Estimates, from a fitted model

For each compound: ML-estimated average atomic volume [Å³ per atom]; ML-estimated bulk modulus K [GPa]; ML-estimated tensile modulus [GPa]; ML-estimated energy of formation [eV atom⁻¹]
SiSb3IrO11 is 11.59, 143, 194, -1.69
ReH8Cl6N2 is 14.31, 15.0, 19.6, -0.68
Hf11Al10 is 18.93, 118, 196, -0.42
CsI0.97Br0.03O2F2 is 20.4, 17.2, 21.7, -1.52
ZnGeF6 is 12.07, 25.9, 67, -2.74
Na3V3Co5Rh4O20 is 11.40, 118, 118, -1.67
Nd5In11Ni6 is 21.0, 81, 98, -0.51
Sm3Sc2Ga3O12 is 12.72, 164, 199, -3.29
LiAlI4 (lithium aluminum iodide) is 37.8, 11.6, 15.1, -1.03
Tl2SiMnS4 is 24.8, 30.1, 33.7, -0.75
KAg5Te3 is 26.1, 36.1, 29.5, -0.33
LuGeW2 is 17.53, 184, 210, -0.26
Co20Ce3In6 is 14.60, 127, 128, -0.14
Ba(Cr3Se4)2 is 20.7, 57, 77, -0.88
SrBaCa2Sb2O is 28.8, 44.5, 69, -1.79
DyGa8Ru4 is 15.44, 151, 189, -0.47
Cl4CsO7Os3 is 19.53, 28.3, 43.9, -1.07
I5Br4 [Pbcn, #60] is 39.5, 7.7, 12.3, -0.11
ZnIr is 13.79, 221, 225, -0.23
CrH10CN3 is 9.00, 14.8, 24.1, -0.26
C22S4Br32 is 24.9, 9.2, 11.5, 0.10
HgAlBO3Cl2 is 18.34, 34.7, 39.6, -2.09
YbSiRh is 17.07, 133, 131, -1.00
MgH2CFO3 is 9.85, 38.4, 66, -1.90